Machine-learning estimates, not calculations

ML-predicted r2SCAN+rVV10 run on C2/m Ni3Sn4(20-1) on P-6m2 NbN(10-10) finished: work of separation = 1.4 J m-2
ML-predicted r2SCAN+rVV10 run on MoO3(100) (Pnma) covered by LaMg3(100) (Fm-3m) (remark: this method failed a lab check: work of separation) finished: work of separation = 4.8 J m-2
ML-predicted r2SCAN+rVV10 run on Cu3Au(111)/W5Si3-structured W5Si3(101) interface (remark: this method has passed no lab check, and failed one on pairs that react) finished: work of separation = 3.4 J m-2
ML-predicted r2SCAN+rVV10 run on Ba3P4(110) (Fdd2) covered by Pd2Si(0001) (P-62m) (remark: this method failed a lab check: work of separation) finished: work of separation = 1.4 J m-2
ML-predicted r2SCAN+rVV10 run on TiO2(110) (P4_2/mnm) covered by CuAu(110) (P4/mmm) (remark: this method failed a lab check: work of separation) finished: work of separation = 0.9 J m-2
ML-predicted r2SCAN+rVV10 run on NbIr(110) (P4/mmm) covered by PdTe(10-10) (P6_3/mmc) finished: work of separation = 2.8 J m-2
ML-predicted r2SCAN+rVV10 run on CuAlTe2(110) (I-42d) covered by CuI(11-20) (P6_3mc) finished: work of separation = 0.2 J m-2
ML-predicted r2SCAN+rVV10 run on AlAs(110) (F-43m) covered by LaOBr(001) (P4/nmm) finished: work of separation = 0.2 J m-2
ML-predicted r2SCAN+rVV10 run on NdPdBi(100) (F-43m) covered by MgO(100) (Fm-3m) finished: work of separation = 0.6 J m-2
ML-predicted r2SCAN+rVV10 run on Na(111) (Im-3m) covered by W(100) (Im-3m) finished: work of separation = 1.4 J m-2
ML-predicted r2SCAN+rVV10 run on P63/mmc Nb2GaC(0001) on P-3m1 Ac2O3(0001) (remark: this method failed a lab check: work of separation) finished: work of separation = 1.6 J m-2
ML-predicted r2SCAN+rVV10 run on Sb2TeSe2(0001) (R3m) covered by Nb(111) (Im-3m) (remark: this method failed a lab check: work of separation) finished: work of separation = 2.9 J m-2
ML-predicted r2SCAN+rVV10 run on HfMo2(100) (Fd-3m) covered by Pr(0001) (P6_3/mmc) finished: work of separation = 3.1 J m-2
ML-predicted r2SCAN+rVV10 run on Ga2O3(0001) (R-3c) covered by Ni2In3(0001) (P-3m1) (remark: this method failed a lab check: work of separation) finished: work of separation = 1.3 J m-2
ML-predicted r2SCAN+rVV10 run on Be(0001)/anti-anatase-structured Mo2N(001) interface (remark: this method has passed no lab check, and failed one on pairs that react) finished: work of separation = 3.3 J m-2
ML-predicted r2SCAN+rVV10 run on Ag(111)/Sn-ended 211 MAX-structured Ti2SnC(0001) interface (remark: this method has passed no lab check, and failed one on pairs that react) finished: work of separation = 1.8 J m-2
ML-predicted r2SCAN+rVV10 run on Ge2ON2(100) (Cmc2_1) covered by Pd3P2S8(0001) (P-3m1) finished: work of separation = 1.2 J m-2
ML-predicted r2SCAN+rVV10 run on 6H SiC(0001)A covered by Fe(110) (Im-3m) (remark: this method failed a lab check: work of separation) finished: work of separation = 3.1 J m-2
ML-predicted r2SCAN+rVV10 run on Pnma Sb2Se3(100) on Pnma SrZrO3(001) finished: work of separation = 0.6 J m-2
ML-predicted r2SCAN+rVV10 run on AgTaF6(001) (P4_2/mcm) covered by Ta4N5(001) (I4/m) (remark: this method failed a lab check: work of separation) finished: work of separation = 1.4 J m-2
ML-predicted r2SCAN+rVV10 run on P4/nmm ZrSiS(001) on I-42d SiO2(001) (remark: this method failed a lab check: work of separation) finished: work of separation = 1.2 J m-2
ML-predicted r2SCAN+rVV10 run on Al3Sc(111)/rock salt-structured CaO(110) interface (remark: this method failed a lab check: a work of adhesion's change between two substrates) finished: work of separation = 1.9 J m-2
ML-predicted r2SCAN+rVV10 run on P-3m1 Ta2C(0001) on Pmn21 Cu2MgSiSe4(110) (remark: this method failed a lab check: work of separation) finished: work of separation = 2.3 J m-2
ML-predicted r2SCAN+rVV10 run on P63/mmc Be(0001) on P4/nmm LaCuOSe(102) (remark: this method failed a lab check: work of separation) finished: work of separation = 1.2 J m-2